Estimates only: a machine-learned model predicted what each named method would give, and no value below is a calculation or measurement. Some random noise has been added.

Using ML-estimated HSE06, we find that the pairwise binding energy for AlN containing Cr substituting for Al and the Au_i defect as nearest neighbours (remark: all defects neutral) is about 0.4 eV.
Going by ML-estimated r2SCAN+rVV10, the relaxed film-substrate work of separation for Bi(0001) on anti-rutile-type Ti2N(111) with S at a dose of 1.2e15 cm^-2 trapped beneath the film (remark: this method has passed no lab check, and failed one on pairs that react) should be 0.52 J/m².
ML-estimated HSE06 total cluster binding energy for a vacant site bordered by one B and two N in substitutional positions in germanium (remark: all defects neutral): 3.71 eV.
At the ML-estimated HSE06 level, the defect-defect binding energy for a defect pair in Ge with the Re-on-Ge substitution next to Cd on a host lattice site (remark: all defects neutral) is 0.22 eV.
Question: For NiAl(110) bonded to aluminium diboride-type YB2(10-11) with 12.7 atoms/nm² of H in between (remark: not checked against measurements), what is the work of separation (relaxed, with the impurity staying on whichever surface gives the lower energy) in ML-estimated r2SCAN? Answer: 0.84 J/m².
When Sb at a site normally held by O and the Sb-on-O substitution side by side in hexagonal La2O3 is treated with ML-estimated HSE06, the pairing energy (isolated neutral defects minus neutral pair, positive if bound) is 0.60 eV.
The ML-estimated r2SCAN+rVV10 data give the work of separation (relaxed separated slabs minus the joined interface, per unit area, with the impurity on its preferred side) for In(101) in contact with Ta2C(0001) (anti-CdI2 structure) across an interface containing Zr at an areal density of 12.0 nm^-2 (remark: this method has passed no lab check, and failed one on pairs that react) as 2.6 J/m2.
Estimated complex binding energy (sum of the two neutral formation energies minus that of the neutral pair) for one Ba atom in place of a host W atom directly beside one Sn atom in place of a host W atom in WS2 (P63/mmc) (ML-estimated HSE06): about 0.5 eV.
The table lists the ML-estimated r2SCAN+rVV10 relaxed work of separation (impurity left on the energetically preferred surface) for the interface between Pt(111) and rutile-type TiO2(110) containing 1/4 ML of S (remark: this method failed a lab check: a work of adhesion's change between two substrates) as 0.6 J/m².
If you need the binding energy (cost of moving the two defects far apart, all species neutral) for the S_i defect with vanadium on the Ge sublattice as its nearest neighbour in rutile GeO2, ML-estimated HSE06 gives 2.7 eV.
